Estimates for ideal, clean interfaces

{"formula": "Cmcm Nb2B3(010) on R-3m Bi(01-12)", "xc": "estimated r2SCAN+rVV10", "W_sep [J m-2]": 2.6}
{"formula": "P4/mmm TaRu(110) on P6/mmm FeSn(10-10)", "xc": "estimated r2SCAN+rVV10", "W_sep [J m-2]": 3.2}